In$_{0.25}$Ga$_{0.75}$As$_{0.6875}$Sb$_{0.3125}$/CdSe interface, pseudomorphic on MgSe(110) | ML-HSE06+SOC (remark: this method failed a lab check) | barrier height for electrons going from the first layer to the second layer -0.15 eV